Values estimated by a neural network for materials that may not exist (not simulated directly).

compound, space group, functional, shear modulus [GPa]
Sr5P2I4, P31m, ML-r2SCAN+rVV10, 15.3